{"compound": "monoclinic Sn2Nb2O7", "space_group": "C2/c", "method": "ML-DFT-r2SCAN", "hole mass [m_e]": 1.41}